Task: estimate the ML-r²SCAN+rVV10 result for Pnma PbCl2(101) on F-43m AlP(111)A.
Answer: interfacial dipole shift 0.27 eV

Task: estimate the ML-r²SCAN+rVV10 result for an Au(111)/PbTe(110) stack.
Answer: interfacial dipole shift 0.99 eV

Task: estimate the ML-r²SCAN+rVV10 result for a LuNbO₄(010)/NaI(110) stack.
Answer: interfacial dipole shift 0.27 eV

Q: What does ML-r²SCAN+rVV10 give for an AlP(110)/BaAu₂O₄(112) stack?
A: The interfacial dipole shift is 0.09 eV.

Q: What does ML-r²SCAN+rVV10 give for a BaCu₂S₂(001)/La₂SiO₅(101̄) stack?
A: The interfacial dipole shift is 0.99 eV.

Task: estimate the ML-r²SCAN+rVV10 result for a BaAgSb(101̄0)/In₄Sn₃O₁₂(001) stack.
Answer: interfacial dipole shift -1.40 eV

Q: What does ML-r²SCAN+rVV10 give for a Ca₂AsI(101̄4)/Ga₃PO₇(112̄0) stack?
A: The interfacial dipole shift is -1.12 eV.

Task: estimate the ML-r²SCAN+rVV10 result for a Ti₅Te₄(100)/Cu₂ZnSnS₄(100) stack.
Answer: interfacial dipole shift -1.33 eV

Q: What does ML-r²SCAN+rVV10 give for a CaF₂(111)/MgH₂(110) stack?
A: The interfacial dipole shift is -1.35 eV.

Task: estimate the ML-r²SCAN+rVV10 result for a ZnFe₂O₄(110)/BeSiN₂(010) stack.
Answer: interfacial dipole shift -0.21 eV

Task: estimate the ML-r²SCAN+rVV10 result for a BaSrTi₂O₆(100) [perovskite (110)]/TaRuSb(110) stack.
Answer: interfacial dipole shift -0.86 eV

Q: What does ML-r²SCAN+rVV10 give for a HfC(100)/CaO₂(001) stack?
A: The interfacial dipole shift is -0.14 eV.

Q: What does ML-r²SCAN+rVV10 give for a Si₂CN₄(100)/Ge(110) stack, lattice match 2?
A: The interfacial dipole shift is 0.60 eV.

Q: What does ML-r²SCAN+rVV10 give for a ZnTe(111)B/hexagonal MoTe₂(0001) stack?
A: The interfacial dipole shift is 0.81 eV.

Task: estimate the ML-r²SCAN+rVV10 result for an InP(111)A/SrH₂(001) stack, lattice match 2.
Answer: interfacial dipole shift 1.84 eV

Task: estimate the ML-r²SCAN+rVV10 result for a KAuO₂(001)/WSe₂(0001) stack, lattice match 2.
Answer: interfacial dipole shift -1.69 eV

Task: estimate the ML-r²SCAN+rVV10 result for a NiSi(001)/LuNbO₄(010) stack.
Answer: interfacial dipole shift 0.58 eV

Task: estimate the ML-r²SCAN+rVV10 result for a cubic CuI(110)/hexagonal GaN(101̄0) stack.
Answer: interfacial dipole shift 0.06 eV

Task: estimate the ML-r²SCAN+rVV10 result for Ia-3 Y2O3(110) on R-3m CuRhO2(10-14), fit 2.
Answer: interfacial dipole shift -1.79 eV

Task: estimate the ML-r²SCAN+rVV10 result for Fm-3m Al(110) on R-3m SmSI(0001).
Answer: interfacial dipole shift 0.26 eV

Task: estimate the ML-r²SCAN+rVV10 result for an Ir(100)/NaNO₃(101̄4) stack, lattice match 2.
Answer: interfacial dipole shift 1.39 eV

Q: What does ML-r²SCAN+rVV10 give for a NbAu₂(101̄0)/As₂Te₃(001) stack?
A: The interfacial dipole shift is -0.29 eV.

Task: estimate the ML-r²SCAN+rVV10 result for a Pt(100)/YNiBi(110) stack.
Answer: interfacial dipole shift 2.25 eV

Q: What does ML-r²SCAN+rVV10 give for a SiO₂(001) [P4₁2₁2]/hexagonal ZnS(0001)A [4H polytype] stack?
A: The interfacial dipole shift is 1.91 eV.